Machine-learned estimates follow: all values approximate what the named method would give, and none is a calculation or measurement. Some random noise has been added.

Checked the ML-estimated HSE06 binding energy (neutral pair from neutral constituents, energy released on pairing) for the phosphorus–selenium complex (P<sub>O</sub>–Se<sub>O</sub>) in monoclinic ZrO<sub>2</sub> (P2<sub>1</sub>/c) and got 0.9 eV.
The short answer is that the ML-estimated HSE06 complex binding energy for neutral defects (isolated defects minus complex) for Si on Zn's site next to interstitial O in wurtzite ZnO (P63mc) is about 2.5 eV.
Based on ML-estimated HSE06, the pair binding energy (neutral defects, positive = bound) for a vacancy–As defect pair (V(Ti)–As(Ti)) in anatase titanium dioxide (I4_1/amd, no. 141) is estimated at 3.4 eV.
In the case of the O_As–Na_i complex in zinc-blende boron arsenide, the pair binding energy (energy cost of separating the pair) for neutral defects from ML-estimated HSE06 is about 3.0 eV.
System: an antimony substitutional on zinc complexed with a bismuth substitutional on zinc in cubic zinc selenide; functional: ML-estimated HSE06; pairing energy (energy cost of separating the pair) for neutral pair from neutral constituents: 1.40 eV.
If you need the binding energy (positive if they attract) (between neutral defects) for the fluorine-silver pair (F_O–Ag_i) in monoclinic zirconia, ML-estimated HSE06 gives 0.1 eV.
At the ML-estimated HSE06 level, the binding energy (neutral pair from neutral constituents, energy released on pairing) for Cu on C's site next to Ge on C's site in C (Fd-3m) is about 0.2 eV.
